Estimates for ideal, clean interfaces

surrogate r2SCAN+rVV10 gives I4/mmm MoSi2(001) on Pnma NiSi(011) a W_sep of 3.11 J/m².
surrogate r2SCAN+rVV10 gives the CuPd(110)/KCl(001) interface (remark: this method failed a lab check: a work of adhesion's change between two substrates) a W_sep of 0.54 J/m².